Estimates, from a fitted model

# ML-estimated formation enthalpy [eV/atom]; ML-estimated melting point [K]; ML-estimated highest optical phonon frequency [cm-1]; ML-estimated compression modulus [gigapascals]
Ca2Si3TeO9 = -2.92, 1500, 1000, 99
Co1 Ga7 Pr2 = -0.56, 1300, 260, 82
Ba1 Mo2 = 0.28, 1400, 260, 68
Ag2Sb = 0.01, 860, 150, 73
GaBrO = -1.71, 1000, 770, 28.9
N1 O2 Pr1 Si1 = -2.88, 1900, 1100, 114
Te0.87Cd0.13O2 = -1.14, 970, 790, 47.1
Ba5 In3 = -0.43, 980, 110, 19.0
AgS2F = -0.57, 500, 530, 25.4
CaSnF6 = -3.30, 1200, 620, 11.2
P1 V3 = -0.70, 2000, 450, 204
CrCaS4 = -1.10, 1200, 490, 47.6
Ca2 Mo7 Ni5 O22 = -1.99, 1600, 790, 177
Li0.98MnO1.3S0.7 = -1.83, 1400, 630, 71
Ge2 Ir1 Nd1 (#63) = -0.82, 1800, 250, 126
Ag1 Cl6 La1 Rb2 = -2.14, 860, 270, 23.1
Sn0.68Ge0.32O2 = -1.97, 1800, 830, 217
Cs2 Ge2 O7 Zr1 = -2.52, 1600, 880, 68
Cs2LiLuBr6 = -2.15, 1000, 220, 18.2
Co2 Cs2 O3 = -1.39, 1200, 700, 35.8
K1 S2 Tl3 = -0.60, 800, 230, 17.4
Br6 Cs2 Pb1 = -1.37, 770, 190, 11.2
Ag6 As2 S10 Sr1 Y2 = -0.89, 1100, 360, 54
La5 S7 = -2.46, 2200, 280, 82
F4 Rb1 Y1 = -3.99, 1200, 430, 48.5
Cu1.9Ni0.1O = -0.62, 1500, 620, 115
Ca4Dy3Mn2As4P3 = -1.32, 1800, 310, 60
RbReS4 = -0.68, 880, 510, 14.9
Se2 Tl1 = -0.20, 680, 240, 24.6
Fe2 Ge1 Mg2 O7 = -2.27, 1700, 750, 175
Nd3YNiS7 = -2.02, 1700, 360, 76
Mn1.2Ir2.8N0.8 (#221) = -0.19, 1800, 460, 260